Rough figures, taken from calculations and perturbed at random

Formula, Symmetry, Case, Method, Acceptor level (0/-) below E_c [eV]
HfO2, Pca21, Si on Hf's site next to Y on Hf's site, approximate hybrid DFT (HSE06), 4.7